Read every value below as a machine-learned estimate of what the stated method would give, not as a calculation or measurement. Some random noise has been added.

In the case of the Zr interstitial next to Ge occupying one N site in Si2N2O (Cmc21), the pair binding energy (neutral charge states, negative if unbound) from ML-predicted HSE06 is 4.5 eV.
Q: What is the ML-predicted HSE06 pair stabilization energy (energy saved by combining two neutral defects into a neutral complex) for vanadium on the Ge sublattice adjacent to a substitutional Ru atom in germanium? A: 2.00 eV.
For a system consisting of one Cr atom in place of a host Si atom immediately neighbouring a substitutional Sc atom in silicon (remark: all defects neutral), the ML-predicted HSE06 defect-pair binding energy is about 2.2 eV.
Property: interfacial work of separation; system: a layer of NiAl(110) on a substrate of Si-ended 312 MAX-type Ti3SiC2(0001) with 1.3e15 B atoms per square centimetre sandwiched between them (remark: not checked against measurements); ML-predicted r2SCAN value: 1.8 J/m2.
Evaluating the work of separation after relaxation for Rh(111) on lithium niobate-type LiNbO3(11-20) with O at 0.84 monolayer coverage trapped beneath the film (remark: this method failed a lab check: a work of adhesion's change between two substrates) with ML-predicted r2SCAN+rVV10 gives 0.4 J/m².
For the Y(0001)/rock salt-type HfC(001) boundary decorated with 10.3 atoms/nm² of H (remark: this method has passed no lab check, and failed one on pairs that react), the work of separation expected from ML-predicted r2SCAN+rVV10 is 2.7 J/m².
For substitutional Bi where Ni2Si (Co2Si type) meets Ge(001) (remark: an idealized interface), the dopant segregation energy at the ML-predicted r2SCAN level of theory is -1.2 eV.
Density functional theory with ML-predicted HSE06 puts the binding energy for W at an interstitial site and P on the O sublattice on neighbouring sites in Si2N2O (remark: all defects neutral) at 5.03 eV.
Question: For the Sn(100)/CoSi2(111) (fluorite structure) boundary decorated with S at 1.08 monolayer coverage (remark: not checked against measurements), what is the separation energy per unit area (after relaxation, impurity kept on the side that minimizes the energy) in ML-predicted r2SCAN? Answer: about 0.5 J/m².
The entry for one Ru atom adsorbed on the sheet with Li substituting for Mo as its nearest neighbour in monolayer MoSe2 records the ML-predicted HSE06 defect binding energy (pair and separate parts all uncharged, positive means bound) as 3.8 eV.
Using ML-predicted HSE06, we find that the defect-pair binding energy (all species neutral, positive for attraction) for the Zn-on-Si substitution with the Ga-on-Si substitution as its nearest neighbour in orthorhombic Si2N2O is 0.8 eV.
Based on ML-predicted r2SCAN, the relaxed work of separation (cost per unit area of detaching the film, with the impurity on the more favourable face) for the Fe(110)/rock salt-type TiN(001) interface after the addition of 5.6 atoms/nm² of Si (remark: not checked against measurements) is estimated at 1.9 J/m².
At the ML-predicted r2SCAN level, the minimum segregation energy (interface minus semiconductor interior, at the most favourable site) for the Mo_i defect at the interface between IrSn2 and Si(110) (remark: an idealized interface) is -2.22 eV.
ML-predicted r2SCAN segregation energy (best interface site versus semiconductor bulk, negative values favour pile-up) for Si at a site normally held by Ge where RhSi meets Ge(001) (remark: an idealized interface): 0.01 eV.
Entry for an interface between amorphous SiO2 and SiGe3(001) containing one S atom in place of a host Si atom (remark: an idealized interface; a learned potential made the glass): ML-predicted r2SCAN interface segregation energy = -1.9 eV.
In ML-predicted HSE06, the binding energy (separated minus paired, all defects neutral) associated with the nearest-neighbour configuration of an interstitial Nb atom and Cd at a site normally held by B in bulk hexagonal BN is 5.5 eV.
ML-predicted r2SCAN puts the minimum segregation energy (interface minus semiconductor interior, at the most favourable site) for a single C interstitial located at the Si(110)/Ni2Ge boundary (remark: an idealized interface) at about -2.5 eV.
Entry for the Al_i defect placed at the TiAl2-on-Si(110) interface (remark: an idealized interface): ML-predicted r2SCAN segregation energy (final minus initial energy as the dopant leaves the semiconductor interior for the best interface site) = -2.3 eV.
